Estimates, from a fitted model

For each compound: ML-estimated E_g [electron-volts]; ML-estimated bulk modulus B [GPa]; ML-estimated Young's modulus [GPa]; ML-estimated formation enthalpy per atom [eV per atom]; ML-estimated total thermal conductivity [W/(m K)]
AgBiPb₀.₉₅Ca₀.₀₅Se₃ is 0.36 47.4 48.8 -0.36 0.397
Sr2CoB1.8Au0.2O6 is 2.9 102 108 -2.69 2.36
SnSc₄Se₇ is 1.2 57 78 -1.59 1.42
Gd₂Sc₂Sr₃Se₂O₅ is 1.3 88 122 -2.97 1.86
Zn₃K₂Ge₂S₈ is 3.2 27.9 41.3 -0.96 1.45
LiSiTe₂ is 1.8 26.9 36.5 -0.57 1.95
LiGeB₃O₇ is 6.2 87 142 -2.50 5.1
Gd₂SiCl₂ is 0.34 34.8 51 -1.80 2.20
PdVPO₅ is 1.5 94 127 -2.11 5.8
Bi₂SeS₂ is 0.56 43.2 55 -0.32 1.02
GaYIn2N4 is 2.1 140 156 -0.64 8.6
Mn(YS3)2 is 1.5 65 74 -1.59 2.61
Ca3Nb2O8 is 4.6 105 140 -3.21 2.59
Zn₀.₉₉Cd₀.₀₁Te is 2.3 49.9 60 -0.60 9.4
GaCoO3 is 2.1 221 268 -1.77 9.2
Mg5Au3O9F is 2.5 118 146 -1.88 3.77
Ca₀.₉₉Cd₀.₀₁SO₄ is 7.9 53 71 -2.46 4.50
Eu₂ZnGe₁.₉₆Pb₀.₀₄Se₆O is 2.0 42.3 52 -1.32 0.98
SnNiSrTe₄ is 0.33 30.9 37.6 -0.67 0.71
Ba₄Sb₃O₈Cl is 3.2 41.8 54 -2.40 1.24
Cu0.962Ta0.038O (R-3m) is 1.5 128 98 -0.87 4.54
Cu0.5805Ag0.0645Ga0.615Ge0.38S2 is 2.4 63 76 -0.65 1.56
HoTeP is 0.66 67 100 -1.28 1.89
CdRb₂I₄ is 3.6 10.1 12.4 -1.32 0.467
Al₂La₃N₅ is 2.7 130 173 -1.60 3.32
Co₃Gd₇La₃BO₂₁ is 2.7 155 162 -3.23 2.08
Bi1.6Sb0.4YO4Cl (P4/mmm) is 2.2 76 96 -2.18 1.54
Ba3Ti2S7 (P42/mnm) is 0.79 51 59 -1.99 0.51
InCd₂AuSe₄ is 0.8 51 41.7 -0.53 1.27
PrOBr₀.₉Cl₀.₁ is 4.7 62 83 -3.31 2.01
Sn₂InKO₆ is 3.4 125 154 -1.97 5.9
In₄Mg₃Ca₆P₁₀ is 1.4 56 86 -0.92 2.18